Estimated by a model fitted to DFT

estimated r2SCAN+rVV10 predicts that Pnma GeSe(100) on I-42d AgInSe2(110) has a work of interfacial separation of 0.31 J/m2.